Estimates, from a fitted model

# ML-estimated melting point T_m [K]
Na2SrCl4 = 912
OAs = 645
P2S2F3 = 347
Al3Te = 1040
MnSbRu = 1489
K2ZrSe3 = 1213
MgInAlTe4 = 1131
CaB = 1742
P4/nmm CsFe2 = 804
Rb3NiCl5 = 813
NdMgCo5Si5 = 1737
P6_3/mmc Ca2La = 1038
ZrPt2 = 2203
Fm-3m In2Sn = 383
NaCuGa2Se4 = 1102
B2Mg2O17W3Y2 = 1599
BaAs = 1488
Yb7Pt3 = 1330
Bi8Rh9SeO22 = 1368
Cs3Na2Fe2ReBr15 = 693
P-62m Ce6Al2Fe = 908
HoIr5 = 2479
R-3 DyH3 = 1388
K2GeCl6 = 713
Zr0.8755Sb0.1545Se2 = 1482
selenium tetrafluoride = 250
ZrBr4 = 593
RbCClO = 556
Tl2MoI6 = 717
Rb5CeI2Cl6 = 916
R-3m ScCo3 = 1535
CdBi = 454